Formula & Symmetry & Method & Static εr \\
\hline
Gd3InO6 & Ia-3 & ML-r2SCAN and r2SCAN+rVV10 & 13.1 \\
Mg2BiSbS3O3 & R3 & ML-DFT-r2SCAN & 18.6 \\